ML estimates (not first-principles results):

formula	symmetry	case	theory	remark	result
Heusler MgPd2In	-	-	ML-r²SCAN	-	shear modulus G 34 GPa
KScCr2O8	P2221	-	ML-r²SCAN	-	predicted VBM–CBM gap 2.7 eV
BaSrPt4O4N4	P21/m	-	ML-r²SCAN	-	hole effective mass 1.2 mₑ
CoGa2Sb3	Cc	-	ML-r2SCANh	without LO-TO splitting	top zone-centre optical mode 258 cm^-1
Ba4Ti3O10	Fmm2	Al substitutional on Ti	ML-r2SCAN with HSE06 band edges	further charges may be stable	charge-state transition level (−1/0) referenced to the VBM 0.9 eV
CaBiTiO5	P21/c	neutral O-site vacancy, O-rich chemical potentials	ML-r²SCAN	-	E_form 0.6 eV
(010) BaCuSn2O6 surface	Pmn21	from the bulk band edges	ML-r²SCAN	-	ionisation energy 5.7 eV
(10-17) Pd8In2P surface	R3	-	ML-RPBE	-	E_ads(H) from RPBE -0.3 eV
CsLiCdTe2	I-4m2	-	ML-HSE06	-	ion-clamped dielectric constant 5.3
trigonal Ti2O(0001) on top of rhombohedral AlF3(01-12)	-	-	ML-r2SCAN+rVV10	this method failed a lab check	interface separation energy 1.5 J/m2
Rb3Sc7TlIn3O18	P1	-	ML-r²SCAN	-	ε_elec from r2SCAN 3.8
(010) AgGaSeS surface	Cc	from the bulk band edges	ML-r²SCAN	-	ionisation energy 5.8 eV
niobium silicon titanium oxide glass (Si/(Nb+Si+Ti) = 0.18, Ti/(Nb+Si+Ti) = 0.05)	-	-	ML-r2SCAN+rVV10	a learned potential made the glass	density ρ 3.8 g/cc
La4MnOSe6	P63mc	neutral Se-site vacancy, Se-rich chemical potentials	ML-r²SCAN	-	E_form 3.8 eV
Cs4CoH16Ru	P-1	-	ML-r²SCAN	-	low-frequency dielectric constant 7
Mg2Ta36Cd3Ir18	P4/mmm	-	ML-r2SCAN+rVV10	-	incompressibility 229 GPa